# Properties predicted by machine learning for known or invented materials

Task: estimate the ML-r²SCAN+rVV10 result for amorphous H33Si21C32Cu14 at 1.831 g/cm³ (remark: a learned potential made the glass).
Answer: formation energy 0.10 eV/atom

Task: estimate the ML-r²SCAN+rVV10 result for amorphous Sc18Te65S17 (at.%) (remark: a learned potential made the glass).
Answer: formation energy -0.41 eV/atom

Q: What does ML-r²SCAN+rVV10 give for amorphous Si83B6Ba6Ti5 oxide (remark: a learned potential made the glass)?
A: The formation energy is -2.99 eV/atom.

Task: estimate the ML-r²SCAN+rVV10 result for amorphous Si88Fe12 oxynitride with 21% N (remark: a learned potential made the glass).
Answer: formation energy -2.41 eV/atom

Task: estimate the ML-r²SCAN+rVV10 result for amorphous Fe56W44 (at.%, mass density 2.680 g cm⁻³) (remark: a learned potential made the glass).
Answer: formation energy 0.50 eV/atom

Task: estimate the ML-r²SCAN+rVV10 result for amorphous P8Te92 (at.%) (remark: a learned potential made the glass).
Answer: formation energy 0.16 eV/atom

Q: What does ML-r²SCAN+rVV10 give for amorphous Sn76Al17Mo7 oxide (remark: a learned potential made the glass)?
A: The formation energy is -1.99 eV/atom.

Task: estimate the ML-r²SCAN+rVV10 result for amorphous (SnO2)0.646(Ga2O3)0.242(ZnO)0.112 (remark: a learned potential made the glass).
Answer: formation energy -1.82 eV/atom